Properties predicted by machine learning for materials that may not exist (not calculations).

ML-r2SCAN run on GaTiTaO6 in Pna21 finished: effective mass of electrons = 3 mₑ
ML-r2SCAN+rVV10 run on triclinic C30H40S2 in P-1 finished: effective mass of electrons = 5 mₑ
ML-r2SCAN run on tetragonal Ag2 B1 Sc1 Se4 in I-4 finished: effective mass of electrons = 1.0 mₑ
ML-r2SCAN+U run on triclinic Ca1 Mn1 O4 Se1 in P1 finished: effective mass of electrons = 2.7 mₑ
ML-r2SCAN run on monoclinic nickel molybdate in C2/c finished: effective mass of electrons = 4 mₑ
ML-r2SCAN+U run on V2Ni2Sb3O10 in C222 finished: effective mass of electrons = 5 mₑ
ML-r2SCAN+rVV10 run on trigonal F6 Hg3 O2 Zr1 in P-3m1 finished: effective mass of electrons = 0.6 mₑ
ML-r2SCAN run on monoclinic B3 F1 Li2 N2 O2 in C2 finished: effective mass of electrons = 0.7 mₑ
ML-r2SCAN+rVV10 run on orthorhombic cesium tetrathiomolybdate in Pnma finished: effective mass of electrons = 1.6 mₑ
ML-r2SCAN run on orthorhombic Mg1 O6 Pd1 Te1 in Pnc2 finished: effective mass of electrons = 1.4 mₑ
ML-r2SCAN+rVV10 run on triclinic C11H10O2 in P-1 finished: effective mass of electrons = 6 mₑ
ML-r2SCAN+rVV10 run on rhombohedral Pr1 Rb1 S2 in R-3m finished: effective mass of electrons = 0.6 mₑ
ML-r2SCAN+rVV10 run on hexagonal ordered InTe0.5S0.5 in P-6m2 finished: effective mass of electrons = 0.12 mₑ
ML-r2SCAN run on monoclinic Ca2 Cd4 O3 S3 in C2/c finished: effective mass of electrons = 0.26 mₑ
ML-r2SCAN run on cubic Ce1 Hf1 O6 Sr2 in Fm-3m finished: effective mass of electrons = 32 mₑ
ML-r2SCAN run on LaCeSe2F2 in P4mm finished: effective mass of electrons = 0.5 mₑ
ML-r2SCAN run on triclinic ordered Ba2Sr0.5Ca1.5RhO6 in P-1 finished: effective mass of electrons = 8 mₑ
ML-r2SCAN run on tetragonal Ag1 S8 Y5 in I-4 finished: effective mass of electrons = 1.0 mₑ
ML-r2SCAN run on triclinic Au1 Ga2 Ni3 O8 Tl1 in P-1 finished: effective mass of electrons = 0.7 mₑ
ML-r2SCAN+rVV10 run on cubic Pa1 Rb1 S3 in Pm-3m finished: effective mass of electrons = 4 mₑ
ML-r2SCAN+U run on BiCrF5 in C2/c finished: effective mass of electrons = 1.5 mₑ
ML-r2SCAN run on orthorhombic At3 Ba2 F1 in Pmc2_1 finished: effective mass of electrons = 0.4 mₑ
ML-r2SCAN run on rhombohedral F6 Ga1 Li1 Rb2 in R-3m finished: effective mass of electrons = 0.6 mₑ
ML-r2SCAN+rVV10 run on K2NdBr5 in R-3 finished: effective mass of electrons = 4 mₑ